Estimates, from a fitted model

ML-estimated elastic modulus [GPa]
Li2Cu2Ge4H4O13: 83
V0.9Pd0.1N: 361
Hf2N2Se: 214
Ta₀.₁₇Fe₀.₈₃: 243
HfCr₀.₃₂Al₁.₆₈: 192
TiV2O7: 95
Li₂In: 47.0
Ti₀.₈₃V₀.₁₇C: 468
Re₀.₀₁Ni₀.₉₉Ge: 164
La₂Mn₃Rh₄: 104
SbS: 37.5
Hg₀.₃₂Cd₀.₆₈Se: 43.0
Cr₂C₃O₆: 78
Zn8Rh5: 162
YFe₁.₈₉Mn₀.₁₁Si₂: 183
Ti₀.₁₅Ta₀.₈₅C: 530
zircon-type titanium orthosilicate: 292
La2Mn2.82Fe0.18Cu9As7: 105
LaSn₂: 78
RbGdMo₂O₈ (rubidium gadolinium bis(molybdate)): 56
Ti₆GaSiC₄: 314
Mn₃In₀.₉Tl₀.₁N₀.₈₉: 165
Zr₂BiH₃As₁₀: 72
Ta₈.₄Co₄.₆: 221